Machine-learning estimates, not calculations

Q: What does ML-predicted r2SCAN+rVV10 give for C2/m Ni<sub>3</sub>Sn<sub>4</sub> (100) grown on P-3m1 CaI<sub>2</sub> (0001) (remark: this method failed a lab check: work of separation)?
A: The work of separation per unit area is 0.51 J m⁻².

Q: What does ML-predicted r2SCAN+rVV10 give for I4<sub>1</sub>/amd Sn (110) grown on R-3m LiPb (11-20)?
A: The work of separation per unit area is 0.89 J m⁻².

Q: What does ML-predicted r2SCAN+rVV10 give for I4/mcm SrS<sub>2</sub> (112) grown on Pm-3m ScF<sub>3</sub> (100)?
A: The work of separation per unit area is 0.99 J m⁻².

Q: What does ML-predicted r2SCAN+rVV10 give for Fm-3m Al(111) on P6/mmm ThNi2(10-10)?
A: The work of separation per unit area is 4.07 J m⁻².

Q: What does ML-predicted r2SCAN+rVV10 give for Fm-3m CaF<sub>2</sub> (110) grown on Pnma Ca<sub>3</sub>AsN (100)?
A: The work of separation per unit area is 1.25 J m⁻².

Task: estimate the ML-predicted r2SCAN+rVV10 result for I4/mmm TiH<sub>2</sub> (112) grown on Fm-3m K<sub>2</sub>S (111) (remark: this method failed a lab check: work of separation).
Answer: work of separation per unit area 0.65 J m⁻²

Q: What does ML-predicted r2SCAN+rVV10 give for P4/mmm CoPt (100) grown on Cmcm CsCuO (110) (remark: this method failed a lab check: work of separation)?
A: The work of separation per unit area is 0.62 J m⁻².

Q: What does ML-predicted r2SCAN+rVV10 give for Cmcm TlI (001) grown on Fm-3m CdO (100)?
A: The work of separation per unit area is 0.51 J m⁻².

Task: estimate the ML-predicted r2SCAN+rVV10 result for Pm-3m Cu<sub>3</sub>Au (111) grown on Fm-3m InTe (111).
Answer: work of separation per unit area 1.51 J m⁻²

Q: What does ML-predicted r2SCAN+rVV10 give for R-3 Y6WO12(11-20) on R-3m AgScO2(0001)?
A: The work of separation per unit area is 1.66 J m⁻².

Q: What does ML-predicted r2SCAN+rVV10 give for I4/mcm Cr<sub>5</sub>B<sub>3</sub> (101) grown on P4/nmm LaOF (100) (remark: this method failed a lab check: work of separation)?
A: The work of separation per unit area is 1.55 J m⁻².

Q: What does ML-predicted r2SCAN+rVV10 give for P41212 SiO2(001) on I-42d CuBS2(101)?
A: The work of separation per unit area is 1.42 J m⁻².

Task: estimate the ML-predicted r2SCAN+rVV10 result for Pm-3m LaCd (100) grown on C2/m CuAl (001).
Answer: work of separation per unit area 2.78 J m⁻²

Task: estimate the ML-predicted r2SCAN+rVV10 result for Pnma HfSi(210) on Pnma Ni2Ge(100).
Answer: work of separation per unit area 2.89 J m⁻²

Task: estimate the ML-predicted r2SCAN+rVV10 result for Cmcm ScGe<sub>2</sub> (010) grown on P-31m PbSb<sub>2</sub>O<sub>6</sub> (10-12) (remark: this method failed a lab check: work of separation).
Answer: work of separation per unit area 2.89 J m⁻²

Task: estimate the ML-predicted r2SCAN+rVV10 result for Cmcm HfTe<sub>5</sub> (010) grown on P-1 In<sub>4</sub>Sn<sub>3</sub>O<sub>12</sub> (001) (remark: this method failed a lab check: work of separation).
Answer: work of separation per unit area 0.32 J m⁻²

Q: What does ML-predicted r2SCAN+rVV10 give for Im-3m Li (110) grown on Pm-3m Ba<sub>3</sub>SnO (110)?
A: The work of separation per unit area is 0.68 J m⁻².

Task: estimate the ML-predicted r2SCAN+rVV10 result for I4/mmm Cs<sub>2</sub>HgO<sub>2</sub> (110) grown on Cmcm CaPtO<sub>3</sub> (010).
Answer: work of separation per unit area 1.42 J m⁻²

Q: What does ML-predicted r2SCAN+rVV10 give for I4/mmm Gd<sub>2</sub>BiO<sub>2</sub> (001) grown on P4/nmm LiOH (001) (remark: this method failed a lab check: work of separation)?
A: The work of separation per unit area is 0.96 J m⁻².

Q: What does ML-predicted r2SCAN+rVV10 give for P-6m2 WC(10-11) on Pnma Co2Si(100)?
A: The work of separation per unit area is 5.57 J m⁻².

Task: estimate the ML-predicted r2SCAN+rVV10 result for R-3m Bi (01-12) grown on P4<sub>2</sub>/mnm IrO<sub>2</sub> (100).
Answer: work of separation per unit area 1.58 J m⁻²

Q: What does ML-predicted r2SCAN+rVV10 give for P63/mmc Co(0001) on Cmcm SrSn(010)?
A: The work of separation per unit area is 1.59 J m⁻².

Q: What does ML-predicted r2SCAN+rVV10 give for a rock-salt CdO (100)/hexagonal BaNiO3 (11-20) stack?
A: The work of separation per unit area is 0.99 J m⁻².

Q: What does ML-predicted r2SCAN+rVV10 give for Pm-3m Ba3SnO(110) on Pm-3m LuMg(110)?
A: The work of separation per unit area is 0.82 J m⁻².

Task: estimate the ML-predicted r2SCAN+rVV10 result for Pm-3n Mo3Ge(110) on F-43m SiGe(110) (remark: this method failed a lab check: work of separation).
Answer: work of separation per unit area 4.02 J m⁻²

Task: estimate the ML-predicted r2SCAN+rVV10 result for I4/mmm Gd<sub>2</sub>BiO<sub>2</sub> (001) grown on Fm-3m ErSb (100).
Answer: work of separation per unit area 1.72 J m⁻²

Task: estimate the ML-predicted r2SCAN+rVV10 result for Pnma CaZrO3(010) on Pm-3m CsCl(100).
Answer: work of separation per unit area 0.65 J m⁻²

Task: estimate the ML-predicted r2SCAN+rVV10 result for P63/mmc PdTe(10-10) on P63/mmc Ti3Al(20-21).
Answer: work of separation per unit area 2.77 J m⁻²

Q: What does ML-predicted r2SCAN+rVV10 give for R-3m As (0001) grown on P-3m1 Ba<sub>5</sub>Nb<sub>4</sub>O<sub>15</sub> (0001) (remark: this method failed a lab check: work of separation)?
A: The work of separation per unit area is 0.34 J m⁻².

Q: What does ML-predicted r2SCAN+rVV10 give for Pm-3m MgPd (100) grown on I4<sub>1</sub>/amd ZrSiO<sub>4</sub> (110) (remark: this method failed a lab check: work of separation)?
A: The work of separation per unit area is 1.39 J m⁻².

Q: What does ML-predicted r2SCAN+rVV10 give for Fm-3m NaCl (100) grown on Cmme Pb<sub>2</sub>OClF (111)?
A: The work of separation per unit area is 0.31 J m⁻².

Task: estimate the ML-predicted r2SCAN+rVV10 result for P4/nmm ZrS (001) grown on P2<sub>1</sub>/m NbSe<sub>3</sub> (001).
Answer: work of separation per unit area 0.57 J m⁻²